Predictions of a model fitted to DFT for possibly hypothetical materials (not first-principles results).

IrHfSb [P6̄2m] by ML-DFT-r2SCAN -> reflectance (550 nm) 45 %